SrCaPdGa [Amm2] was studied in ML-DFT (r2SCAN), where its room-temperature resistivity equals 34.3 μΩ cm.
The (103) surface of SrBiCoTiO6 [P4mm] (from the bulk band edges) was studied in ML-DFT (r2SCAN), where its E_vac − E_VBM equals 5.96 eV.
Within ML-DFT (r2SCAN), Fe6NaP4 [P-6m2, no. 187] is found to have a formation enthalpy of -0.34 eV atom⁻¹.
Within ML-r2SCAN+rVV10, amorphous titanium-boron-selenium-sulfur (25 at.% Ti, 17 at.% B, 35 at.% Se and 23 at.% S) (remark: a learned potential made the glass) is found to have a formation energy of -0.88 eV atom⁻¹.
Na2CaVO9P2 [Pnma, no. 62] was studied in ML-r2SCAN+U, where its me* equals 14.3 m0.
amorphous B-W-O (cation ratio B:W = 69:31) was studied in ML-r2SCAN with HSE06's shift (remark: a learned potential made the glass; this method failed a lab check), where its estimated optical band gap (Tauc) equals 4.44 eV.
Within ML-DFT (r2SCAN), Hf2SbCl [P63/mmc, no. 194] is found to have a formation enthalpy of -0.76 eV atom⁻¹.
Mo3NiO8 [P21/c, no. 14] (calculated at 300 K) was studied in ML-DFT (r2SCAN), where its phonon thermal conductivity of the isotopically pure crystal equals 9.3 W m-1 K-1.
Within ML-r2SCAN+rVV10, MgAl2Se4 [I-4] is found to have a bulk modulus K of 40.1 GPa.
Within ML-DFT (r2SCAN), a neutral silicon vacancy in magnesium silicon arsenide [I-42d, no. 122] (Si-rich limit) is found to have a defect formation energy of 2.83 eV.
the B2 TiRe(110)/trigonal Pr2O2Se(0001) interface was studied in ML-r2SCAN+rVV10 (remark: this method failed a lab check), where its interfacial work of separation equals 2.04 J/m².
Li4ICl3 [Pmn21, no. 31] was studied in ML-r2SCAN+D4, where its modulus of rigidity (G) equals 7.5 GPa.
Within ML-DFT (PBEsol), the (110) surface of Mo5Ga3 [I4/mcm] is found to have a surface energy per unit area of 2.34 J/m².
a film of bcc Ta(100) on trigonal La2O2S(01-11) was studied in ML-r2SCAN+rVV10 with HSE06 band edges (remark: this method failed a lab check), where its φBn equals 0.66 eV.
Within ML-r2SCAN+U+rVV10, Cu2NiWO6 [Cc] is found to have a modulus of rigidity (G) of 57 GPa.
Within ML-GW (G₀W₀@r2SCAN), Sn2Zn2Sr5GeAs10 [Pbam, no. 55] is found to have an estimated band gap of 0.86 eV.